BaZr5Ag3Pd (P63/mcm); ML-DFT-r2SCAN; optical absorption per unit volume of a small spherical particle in water between 700 and 1350 nm: 5.43 μm²/μm³
Zr4Ga3SnPt2Rh2 (P4/mmm); ML-DFT-r2SCAN; longitudinal wave velocity: 4.94 km s⁻¹